ML estimates for materials that may not exist (not simulated directly).

formula & space group & case & functional & remark & result \\
\hline
TaMn$_{6}$Al$_{6}$ & P6/mmm & (0001) surface plane & ML-RPBE & - & RPBE-calculated carbon adsorption energy ΔE_C* 1.71 eV \\
Ba$_{2}$Si$_{2}$Te & Fd$\bar{3}$m & La substituting for Ba ($\mathrm{La_{Ba}}$) & ML-DD-RSH-CAM & further charges may be stable & ε(+1/0) − E$_{v}$ 1.79 eV \\